Neither calculated nor measured, every value below is a machine-learned model's estimate of what the named method would find. Some random noise has been added.

Applied to the Sb-on-Ge substitution at the Ge(110) face beneath a layer of Nb2AlC (remark: an idealized interface), ML-predicted DFT (r2SCAN) gives the segregation energy (final minus initial energy as the dopant leaves the semiconductor interior for the best interface site) as -1.73 eV.
For reference, the ML-predicted DFT (r2SCAN) dopant segregation energy for a single C interstitial at the buried interface of Cd-covered Si(111) (remark: an idealized interface) is -1.1 eV.
The dopant segregation energy (positive if the dopant prefers the semiconductor interior to every interface site) obtained with ML-predicted DFT (r2SCAN) for the Pd_i defect at the boundary between SiGe(100) and a film of Be (remark: an idealized interface) is about -2.09 eV.
ML-predicted DFT (r2SCAN) segregation energy (minimum dopant energy over interface sites minus its energy within the semiconductor) for the Ge-on-Si substitution placed at the LaSe-on-Si(111) interface (remark: an idealized interface): about -0.1 eV.
Our ML-predicted DFT (r2SCAN) estimate of the minimum segregation energy (interface minus semiconductor interior, at the most favourable site) for Ir (fcc) on Ge(100) with Ni at an interstitial site at the interface (remark: an idealized interface) is -1.7 eV.
Q: What is the ML-predicted DFT (r2SCAN) interface segregation energy for interstitial Nb placed at the Ru-on-SiGe(100) interface (remark: an idealized interface)? A: about -2.81 eV.
If you need the segregation energy per atom (most stable interface position minus a position inside the semiconductor) for an interface between Zr5Si3 and Ge(110) containing the Sb_Ge substitutional defect (remark: an idealized interface), ML-predicted DFT (r2SCAN) gives -1.0 eV.
For the Pt interstitial at the boundary between SiGe(100) and a film of Hf (remark: an idealized interface), the best-site segregation energy at the ML-predicted DFT (r2SCAN) level of theory is -2.8 eV.
Next is the Sc3CoC4 (relaxed from COD 4109719)/SiGe(100) heterointerface hosting W at an interstitial site (remark: an idealized interface), where ML-predicted DFT (r2SCAN) puts the segregation energy (best interface site versus semiconductor bulk, negative values favour pile-up) at about -2.32 eV.
With ML-predicted DFT (r2SCAN), the segregation energy (negative when the best interface site is more stable than a site inside the semiconductor) for the Pt interstitial at the interface that Si(100) forms with LaGa2 (relaxed from COD 8101139) (remark: an idealized interface) is -2.7 eV.
ML-predicted DFT (r2SCAN) puts the bulk-to-interface segregation energy for VGe2 on Si(110) with the Ag_i defect at the interface (remark: an idealized interface) at about -1.9 eV.
